Machine-learning estimates, not calculations

Pm-3m LaPd3(110) on Pnma LaYO3(110) / ML-predicted r2SCAN+rVV10 (remark: this method failed a lab check: work of separation) / work of separation (WoS): 1.44 J/m²
orthorhombic Cu3Sn(001)/tetragonal Pt2Si(112) stack / ML-predicted r2SCAN+rVV10 / work of separation (WoS): 2.58 J/m²
P63/mmc V2AlC(0001) on P6/mmm ThIr5(10-10) / ML-predicted r2SCAN+rVV10 / work of separation (WoS): 5.54 J/m²
Pnma Pd3B(110) on Fm-3m Rh(100) / ML-predicted r2SCAN+rVV10 / work of separation (WoS): 4.28 J/m²
cubic HoHg(111)/orthorhombic ZrGe2(021) stack / ML-predicted r2SCAN+rVV10 / work of separation (WoS): 2.38 J/m²
P63/mmc Ti(10-11) on I4/mmm Y2BiO2(103) / ML-predicted r2SCAN+rVV10 / work of separation (WoS): 2.51 J/m²
tetragonal ZnF2(100)/rhombohedral Ba3V2O8(01-12) stack / ML-predicted r2SCAN+rVV10 / work of separation (WoS): 1.27 J/m²
trigonal BaSb2O6(11-20)/cubic CsBr(100) stack / ML-predicted r2SCAN+rVV10 / work of separation (WoS): 0.59 J/m²
cubic TiC(100)/cubic KI(100) stack / ML-predicted r2SCAN+rVV10 (remark: this method failed a lab check: work of separation) / work of separation (WoS): 0.27 J/m²
cubic TiN(100)/cubic MnSe(100) stack / ML-predicted r2SCAN+rVV10 (remark: this method failed a lab check: work of separation) / work of separation (WoS): 1.11 J/m²
hexagonal PtSb(10-10)/orthorhombic ScAlN2(110) [wurtzite (10-10)] stack / ML-predicted r2SCAN+rVV10 (remark: this method failed a lab check: work of separation) / work of separation (WoS): 1.19 J/m²
Ba(110)/rutile-structured RuO2(100) interface / ML-predicted r2SCAN+rVV10 (remark: this method has passed no lab check, and failed one on pairs that react) / interfacial cleavage energy: 3.25 J/m²